Approximate values from a learned model for known or invented materials

[ML-r²SCAN shifted to the HSE06 gap+SOC] NaLiTl2SnCl6 in C2/m: Abbe number = 13.7
[ML-r²SCAN+rVV10] Al7Te10 in R32: electron mass (in the ab plane) = 2.16 m_e